monoclinic Ga$_{3}$PdIn (C2/m); ML-r2SCAN meta-GGA; ρλ along the most favorable axis: 10.8 ×10⁻¹⁶ Ω m²